At the ML-r²SCAN with HSE06 band edges level, Lu3Si5 on diamond(001) (remark: this method failed a lab check) shows a hole Schottky barrier of 1.09 eV.